Estimates, from a fitted model

# ML-estimated bandgap [eV]; ML-estimated formation enthalpy [eV/atom]; ML-estimated bulk modulus [gigapascals]; ML-estimated nanoindentation hardness [GPa]; ML-estimated thermal conductivity κ [W/m·K]
Na$_2$Cd(SeO$_3$)$_2$: 4.70, -1.4, 46, 1.9, 1.49
Sn$_2$AuI$_7$ (P-1): 1.62, -0.37, 13, 0.69, 0.407
H$_{0.25}$Li$_{0.75}$CdBO$_3$: 4.25, -2.1, 90, 4.5, 2.53
BaErTlS$_3$: 2.47, -1.9, 44, 1.9, 0.91
O$_5$F$_4$: 3.96, -0.11, 5.6, 0.75, 1.74
CdAlGaTeS$_3$: 3.07, -0.9, 44, 2.8, 1.43
Cs$_2$SnBr$_{5.31}$Cl$_{0.69}$: 3.01, -1.5, 11, 0.71, 0.490
SrBiSF$_2$: 1.78, -2.5, 62, 1.8, 2.47
NiHfN$_2$: 1.18, -1.1, 210, 13, 11.7
TbAsSe$_3$: 1.12, -1.1, 49, 1.9, 0.92
Cs$_{1.4}$Tl$_{0.6}$TeBr$_6$ (Fm-3m): 2.19, -1.0, 13, 0.63, 0.308
CeAgMnP$_2$: 0.41, -0.9, 80, 3.9, 2.61
CeV$_2$BiC$_{1.2}$O$_{6.8}$: 1.42, -2.3, 110, 6.0, 2.08
Cr$_{1.98}$Mo$_{0.02}$O$_3$ (Ia-3): 3.09, -2.4, 240, 24, 13.0
Cs$_2$I$_6$RbSc: 3.01, -1.7, 11, 0.75, 0.448
Cd$_{12}$Ge$_{17}$(Al$_4$O$_{29}$)$_2$: 4.30, -2.1, 150, 10, 3.23
Ga1.89Ge0.11S3: 3.02, -1.0, 47, 4.3, 2.18
Y$_3$SbO$_7$: 4.85, -3.3, 160, 11, 2.04
Ba$_{0.75}$Ca$_{0.25}$ZnCl$_4$: 6.42, -2.2, 27, 0.9, 0.72
NaNiPO$_4$: 4.58, -2.2, 79, 5.4, 3.81
CaNb2P2O11: 3.51, -2.9, 90, 7.1, 2.28
Rb$_{0.8}$Na$_{0.2}$AsS$_2$: 2.30, -0.73, 16, 0.68, 0.81
Sc$_{0.97}$Eu$_{0.03}$PO$_4$: 6.99, -3.3, 160, 11, 9.4
YI$_{2.94}$N$_{0.06}$: 3.28, -1.5, 14, 1.0, 0.83